Task: estimate the ML-r2SCAN+rVV10 result for a neutral vacant Se site (Va_Se) in BaCuMgAlSe₄ [I4̄, no. 82] (at the Se-rich extreme).
Answer: defect formation energy 3.6 eV

Task: estimate the ML-DFT-r2SCAN result for CsEuCr₂O₈ [P3̄m1, no. 164].
Answer: electronic permittivity 3.3

Task: estimate the ML-DFT-r2SCAN result for the dilute limit of Al doping in Ru (ruthenium) [P6₃/mmc, no. 194].
Answer: heat of solution from its element -0.6 eV

Q: What does ML-r2SCAN+U give for Ba₃MnHf₂O₉ [P3̄m1, no. 164]?
A: The shear modulus is 111 GPa.

Q: What does ML-r2SCAN with hybrid band edges give for InO₀.₃₃N₀.₇₈ deposited on MoS₂ monolayer (remark: a learned potential made the glass; this method failed a lab check)?
A: The electron barrier is -0.6 eV.

Task: estimate the ML-DFT-r2SCAN result for the (116) face of CrNi₂Rh [I4̄m2, no. 119].
Answer: surface energy 2.3 J/m²

Q: What does ML-r2SCAN+rVV10 with HSE06 band edges give for a cubic Fe(110) contact on rhombohedral KDyS₂(101̄4) (remark: this method failed a lab check; 4f levels left out)?
A: The electron barrier is 0.6 eV.

Task: estimate the ML-DFT-r2SCAN result for the (0001) face of Mg₅ZnSb₃ [P6₃/mcm, no. 193].
Answer: work function 3.5 eV

Q: What does ML-DFT-r2SCAN give for CuPdSn₄ [P4/mmm, no. 123]?
A: The plasma frequency is 6.3 eV.

Q: What does ML-DFT-r2SCAN give for BaOs on amorphous HfO2 (remark: a learned potential made the glass)?
A: The unrelaxed work of separation is 2.1 J/m².

Q: What does ML-DFT-r2SCAN give for the (011) face of Sc₃FeC₄ [Immm, no. 71]?
A: The work function is 2.9 eV.

Task: estimate the ML-DFT-r2SCAN result for the dilute limit of Si doping in Al (aluminum) [Im3̄m, no. 229].
Answer: heat of solution from its element 0.7 eV

Q: What does ML-r2SCAN and r2SCAN+rVV10 give for FeI₂ (iron(II) iodide) [P3m1, no. 156]?
A: The static permittivity is 9.

Q: What does an ML model of a dielectric-dependent hybrid+SOC give for the NaTaO₃/K₀.₅Ag₀.₅Nb₀.₇₅Sb₀.₂₅O₃ heterojunction on LaGa₀.₅Y₀.₅O₃(001) (remark: this method failed a lab check)?
A: The hole barrier from the first layer into the second is -0.2 eV.

Task: estimate the ML-DFT-r2SCAN result for the Lu₃Pt–ZrO₂ interface (remark: a learned potential made the glass; this method failed a lab check).
Answer: effective work function 3.6 eV

Q: What does ML-r2SCAN+rVV10 give for Im-3m Nb(110) on R-3m YOF(0001) (remark: this method failed a lab check)?
A: The work of separation is 0.6 J/m².